# Properties predicted by machine learning for possibly hypothetical materials (not calculations)

Q: What does ML-DFT-r2SCAN give for GdY4Pd2CN2O2 in R-3m?
A: The modulus of rigidity (G) is 72 GPa.